(103)-oriented YAu2Ga2 surface (I4/mmm) by ML-DFT-r2SCAN -> workfunction 4.22 eV
Zr2Cu2InPbP2 (F-43m) by ML-DFT-r2SCAN -> bulk modulus K 103 GPa